These calculated values have been blurred a little, so none is exact.

Method: approximate HSE06; property: segregation energy (from the interior of AlN); structure: C in place of N at the interface of AlN on GaN(0001) (2.85×10¹⁴ per cm²); value: -0.90 eV.
In this work, the unrelaxed work of separation for crystalline Nb3ZrN4/alumina (remark: a learned potential made the glass) at the approximate r2SCAN level is about 1.35 J/m².
In the approximate HSE06 description of a Hf-for-Ge substitution adjacent to a Ge monovacancy (Hf_Ge–V_Ge) in α-quartz germanium dioxide (P3121, no. 152) (remark: v_Ge can rearrange into a lower defect), the binding energy (positive if they attract) (between neutral defects) is 2.0 eV.
Question: For N on O's site next to Sn on Ga's site in InGaZnO4 (P2/m, an ordered alloy) (remark: the host may rearrange around N_O–Sn_Ga(+3)), what is the metastable transition level above valence band (+3/+2) in approximate HSE06? Answer: 0.13 eV.
What does approximate PBE0 give for the transition level above valence band (+2/0) of Zr on Hf's site next to interstitial O in HfO2 (Pca21) (remark: the host may rearrange around Zr_Hf–O_i(+2))? 1.25 eV.
For interstitial Cu at the GaAs/Ge(110) interface (1.46 × 10¹⁴ atoms per square centimeter) (remark: another sort of site lies lower), approximate HSE06 gives the partition energy (inside GaAs less inside Ge) as about 0.26 eV.
With the approximate r2SCAN functional, the transition level above valence band (+2/+1) for Sc on Hf's site next to a vacancy of O in HfO2 (Pca21) works out to -0.06 eV.
